# Predictions of a model fitted to DFT (not first-principles results)

| Compound | Symmetry | Theory | Compression modulus [GPa] |
|---|---|---|---|
| Y<sub>4</sub>Si<sub>3</sub>Ni<sub>4</sub>Sn<sub>3</sub> | Cmcm | ML-r²SCAN | 106 |